Machine-learning estimates for real and hypothetical materials.

[ML-r2SCAN] a-Ag39Ge16Si10Te35 (at.%) (remark: a learned potential made the glass): static dielectric constant = 24.5
[ML-r2SCAN] amorphous Sn78Ga9Ge9Ni4 oxide (remark: a learned potential made the glass): static dielectric constant = 14.0
[ML-r2SCAN] a-(Nb2O5)0.566(Al2O3)0.321(TiO2)0.113 (remark: a learned potential made the glass): static dielectric constant = 16.8
[ML-r2SCAN] amorphous Ti65H25N10 at 1.426 g/cm³ (remark: a learned potential made the glass): static dielectric constant = 14.1
[ML-r2SCAN] amorphous Mo90Hf10 oxide (remark: a learned potential made the glass): static dielectric constant = 13.0
[ML-r2SCAN] amorphous Si40Cu33B27 oxide (remark: a learned potential made the glass): static dielectric constant = 5.52
[ML-r2SCAN] a-Ga2Ge14Se84 (at.%) (remark: a learned potential made the glass): static dielectric constant = 8.2
[ML-r2SCAN] a-(B2O3)0.49(P2O5)0.34(La2O3)0.17 (remark: a learned potential made the glass): static dielectric constant = 6.79
[ML-r2SCAN] amorphous Sb30Ta7Si63 (remark: a learned potential made the glass): static dielectric constant = 18.8
[ML-r2SCAN] a-(In2O3)0.275(SnO2)0.551(Ga2O3)0.123(Al2O3)0.051 (remark: a learned potential made the glass): static dielectric constant = 14.5
[ML-r2SCAN] a-(HfO2)0.675(Al2O3)0.199(Ta2O5)0.126 (remark: a learned potential made the glass): static dielectric constant = 16.1
[ML-r2SCAN] a-(SnO2)0.593(Ga2O3)0.173(ZnO)0.173(In2O3)0.062 (remark: a learned potential made the glass): static dielectric constant = 14.1
[ML-r2SCAN] a-Zr0.65Si0.35O1.714N0.19 (remark: a learned potential made the glass): static dielectric constant = 15.8
[ML-r2SCAN] a-Al0.74Na0.17Mg0.09O0.656N0.419 (remark: a learned potential made the glass): static dielectric constant = 8.9
[ML-r2SCAN] a-(Al2O3)0.471(GeO2)0.397(ZnO)0.132 (remark: a learned potential made the glass): static dielectric constant = 9.1
[ML-r2SCAN] a-(HfO2)0.743(La2O3)0.103(BaO)0.114(Al2O3)0.04 (remark: a learned potential made the glass): static dielectric constant = 18.4
[ML-r2SCAN] a-As18Sb5Te67Se10 (at.%) (remark: a learned potential made the glass): static dielectric constant = 31.4
[ML-r2SCAN] a-La0.73Si0.27O1.033N0.402 (remark: a learned potential made the glass): static dielectric constant = 23.1
[ML-r2SCAN] a-(ZnO)0.838(La2O3)0.067(In2O3)0.05(SnO2)0.045 (remark: a learned potential made the glass): static dielectric constant = 15.1
[ML-r2SCAN] a-(HfO2)0.63(P2O5)0.315(Nb2O5)0.055 (remark: a learned potential made the glass): static dielectric constant = 9.7
[ML-r2SCAN] amorphous Hf76Al24 oxynitride with 7% N (remark: a learned potential made the glass): static dielectric constant = 17.6
[ML-r2SCAN] amorphous Ti73Al18Ca9 oxynitride with 16% N (remark: a learned potential made the glass): static dielectric constant = 25.4
[ML-r2SCAN] a-Si0.88Ti0.07B0.05O0.907N0.712 (remark: a learned potential made the glass): static dielectric constant = 6.54
[ML-r2SCAN] a-(SnO2)0.573(ZnO)0.323(In2O3)0.042(GeO2)0.062 (remark: a learned potential made the glass): static dielectric constant = 14.4